β-Al1.25Ga0.75O3/β-Al0.75In0.25GaO3 on β-Al0.5Ga1.5O3(010) by an ML model of a dielectric-dependent hybrid+SOC (remark: this method failed a lab check) -> valence band offset ΔEv (positive if lower in β-Al0.75In0.25GaO3) -0.1 eV
KTaO3/La0.5Y0.5Al0.25Lu0.75O3 on La0.5Bi0.5ScO3(001) by an ML model of a dielectric-dependent hybrid+SOC (remark: this method failed a lab check) -> valence band offset ΔEv (positive if lower in La0.5Y0.5Al0.25Lu0.75O3) -0.4 eV
Pb0.5Sr0.5TiO3/NaNbO3 heterostructure grown on Sr0.5Pb0.5HfO3(001) by an ML model of a dielectric-dependent hybrid+SOC (remark: this method failed a lab check) -> valence band offset ΔEv (positive if lower in NaNbO3) 0.6 eV
AgNbO3/CaZrO3 on SrTiO3(001) by an ML model of a dielectric-dependent hybrid+SOC (remark: this method failed a lab check) -> valence band offset ΔEv (positive if lower in CaZrO3) 1.3 eV
β-Ga0.75Al1.25O3/β-Ga2O3 heterostructure grown on β-Al1.5Ga0.5O3(−201) by an ML model of a dielectric-dependent hybrid+SOC (remark: this method failed a lab check) -> valence band offset ΔEv (positive if lower in β-Ga2O3) -0.3 eV
La0.5Y0.5ScO3/K0.5Ag0.5SbO3 on SrTiO3(001) by an ML model of a dielectric-dependent hybrid+SOC (remark: this method failed a lab check) -> valence band offset ΔEv (positive if lower in K0.5Ag0.5SbO3) -0.5 eV
BaTiO3/PbSn0.5Ti0.5O3 on SrTiO3(001) by an ML model of a dielectric-dependent hybrid+SOC (remark: this method failed a lab check) -> valence band offset ΔEv (positive if lower in PbSn0.5Ti0.5O3) -0.6 eV
Na0.5K0.5SbO3/Ba0.5Pb0.5Sn0.25Ti0.75O3 heterostructure grown on K0.5Na0.5TaO3(001) by an ML model of a dielectric-dependent hybrid+SOC (remark: this method failed a lab check) -> valence band offset ΔEv (positive if lower in Ba0.5Pb0.5Sn0.25Ti0.75O3) -1.2 eV
SrSn0.5Hf0.5O3/AgTaO3 heterostructure grown on SrTiO3(001) by an ML model of a dielectric-dependent hybrid+SOC (remark: this method failed a lab check) -> valence band offset ΔEv (positive if lower in AgTaO3) -1.2 eV
β-Ga1.25Al0.75O3/β-Al1.5In0.25Ga0.25O3 heterostructure grown on β-Al1.5In0.25Ga0.25O3(010) by an ML model of a dielectric-dependent hybrid+SOC (remark: this method failed a lab check) -> valence band offset ΔEv (positive if lower in β-Al1.5In0.25Ga0.25O3) 0.2 eV
LaGaO3/Ba0.5Sr0.5TiO3 on NaNbO3(001) by an ML model of a dielectric-dependent hybrid+SOC (remark: this method failed a lab check) -> valence band offset ΔEv (positive if lower in Ba0.5Sr0.5TiO3) -0.4 eV
La0.5Bi0.5Al0.5Sc0.5O3/NaSb0.5Ta0.5O3 heterostructure grown on LaAlO3(001) by an ML model of a dielectric-dependent hybrid+SOC (remark: this method failed a lab check) -> valence band offset ΔEv (positive if lower in NaTa0.5Sb0.5O3) 1.6 eV
LaGaO3/PbTiO3 on AgNbO3(001) by an ML model of a dielectric-dependent hybrid+SOC (remark: this method failed a lab check) -> valence band offset ΔEv (positive if lower in PbTiO3) -1.2 eV
KTaO3/Sr0.5Ba0.5HfO3 heterostructure grown on CaSnO3(001) by an ML model of a dielectric-dependent hybrid+SOC (remark: this method failed a lab check) -> valence band offset ΔEv (positive if lower in Ba0.5Sr0.5HfO3) 0.1 eV
β-Ga0.5Al1.5O3/β-In0.5Al1.5O3 heterostructure grown on β-Ga2O3(010) by an ML model of a dielectric-dependent hybrid+SOC (remark: this method failed a lab check) -> valence band offset ΔEv (positive if lower in β-Al1.5In0.5O3) 0.1 eV
SrSn0.5Hf0.5O3/PbHfO3 heterostructure grown on BiScO3(001) by an ML model of a dielectric-dependent hybrid+SOC (remark: this method failed a lab check) -> valence band offset ΔEv (positive if lower in PbHfO3) -1.4 eV
β-Al0.75In0.5Ga0.75O3/β-AlIn0.25Ga0.75O3 on β-Ga2O3(−201) by an ML model of a dielectric-dependent hybrid+SOC (remark: this method failed a lab check) -> valence band offset ΔEv (positive if lower in β-AlIn0.25Ga0.75O3) 0.4 eV
SrTiO3/Ca0.5Pb0.5HfO3 on BiInO3(001) by an ML model of a dielectric-dependent hybrid+SOC (remark: this method failed a lab check) -> valence band offset ΔEv (positive if lower in Ca0.5Pb0.5HfO3) -0.5 eV
BaTiO3/LaSc0.75Al0.25O3 heterostructure grown on LaScO3(001) by an ML model of a dielectric-dependent hybrid+SOC (remark: this method failed a lab check) -> valence band offset ΔEv (positive if lower in LaAl0.25Sc0.75O3) 0.3 eV
β-AlGa0.75In0.25O3/β-Ga2O3 heterostructure grown on β-Al0.75Ga1.25O3(001) by an ML model of a dielectric-dependent hybrid+SOC (remark: this method failed a lab check) -> valence band offset ΔEv (positive if lower in β-Ga2O3) -0.1 eV
β-Ga1.75Al0.25O3/β-In0.5Al0.5GaO3 heterostructure grown on β-Ga2O3(010) by an ML model of a dielectric-dependent hybrid+SOC (remark: this method failed a lab check) -> valence band offset ΔEv (positive if lower in β-Al0.5In0.5GaO3) -0.2 eV
β-Ga1.25Al0.75O3/β-In0.5Al0.5GaO3 heterostructure grown on β-YGaO3(010) by an ML model of a dielectric-dependent hybrid+SOC (remark: this method failed a lab check) -> valence band offset ΔEv (positive if lower in β-Al0.5In0.5GaO3) -0.2 eV
β-Ga1.75In0.25O3/β-Ga0.5Al1.5O3 heterostructure grown on β-Ga2O3(001) by an ML model of a dielectric-dependent hybrid+SOC (remark: this method failed a lab check) -> valence band offset ΔEv (positive if lower in β-Al1.5Ga0.5O3) 0.3 eV
Sr0.5Pb0.5SnO3/PbZrO3 on Ba0.5Pb0.5ZrO3(001) by an ML model of a dielectric-dependent hybrid+SOC (remark: this method failed a lab check) -> valence band offset ΔEv (positive if lower in PbZrO3) -0.4 eV